Estimates from a network trained on simulations for materials that may not exist (not simulated directly):

| Crystal | Symmetry | Case | Theory | Remark | Result |
|---|---|---|---|---|---|
| gold | I4/mmm, tetragonal | isolated Nb impurity | ML-r2SCAN | - | solution enthalpy referenced to the pure solute element 0.2 eV |
| amorphous Si80P17B3 oxide | - | - | ML-r2SCAN | a learned potential made the glass | static dielectric constant 3.9 |
| (010) FeInAlSrTe₂ surface | P2/c, monoclinic | - | ML-r2SCAN | - | vacuum work function 3.8 eV |
| niobium(V) oxynitride | Pca2₁, orthorhombic | T/K = 300 | ML-r2SCAN | - | lattice thermal conductivity κ_l in the absence of isotopic disorder 16 W/m·K |
| PtTm₂PbO₅ | P4/mbm, tetragonal | thulium antisite on the platinum site (Tm(Pt)) | ML-r²SCAN with HSE06 band edges | further charges may be stable; 4f levels left out | (+1/0) charge transition level above the VBM 1.8 eV |
| HfSiO₄–crystalline W₃Ti interface, with 2 interfacial O atoms per nm² | - | - | ML-r2SCAN | a learned potential made the glass | unrelaxed work of separation 2.0 J m⁻² |
| thallium antimony disulfide | Cmcm, orthorhombic | - | ML-HSEsol | - | estimated bandgap energy 1.0 eV |
| PbTi₄O₁₀ | P-1, triclinic | - | ML-r2SCAN | - | m_e* 1.3 m0 |